Estimates, from a fitted model

Columns: ML-estimated Debye temperature θ_D [kelvins]; ML-estimated total thermal conductivity [W/(m K)]; ML-estimated shear modulus G [GPa]; ML-estimated Youngs modulus [GPa]
As$_{2}$F$_{2}$Mn$_{2}$OTi$_{2}$: 308 2.6 42.8 109
Cd$_{50}$Hf$_{15}$S$_{35}$: 211 1.4 28.0 72
As$_{7}$DyEu$_{3}$Ni$_{6}$: 244 10 39.1 99
La$_{3}$P$_{13}$Rh$_{4}$: 436 5.3 70 175
FNbTaVZr: 309 11 68 184
Sn1.47Bi0.53Co: 268 12 52 136
TmNaP2: 303 6.2 36.3 90
CaMoS$_{3}$ (space group Pm-3m): 346 2.6 38.2 97